Estimates, from a fitted model

Columns: ML-estimated thermal conductivity k [W/(m K)]; ML-estimated temperature of fusion [kelvin]
Tl3NO4: 0.89 615
SrRh2O4: 5.2 1862
Zr2.22Sc0.78Ni3Sb4: 3.14 1657
Ca9Er2Au6O21: 1.86 1672
Ca2SiS4: 2.56 1597
CsScAs2O7: 2.21 1472
Zn0.95Cu0.05CO3: 3.60 1132
K2ZnGeS4: 1.37 1099
Ca3Ga2As4: 2.01 1489
P7SnAu3: 3.07 1093
Re3Se4F [P-1]: 1.40 1196
Zn0.84Be0.032Cd0.008Mg0.12Se [#216]: 3.76 1556
EuZn2Cu2Sn2As6: 1.45 1054
MgSe3: 1.57 880
ZrNiP [#216]: 10.9 1984
Zn0.4Cd0.6Al2Se4: 1.81 1435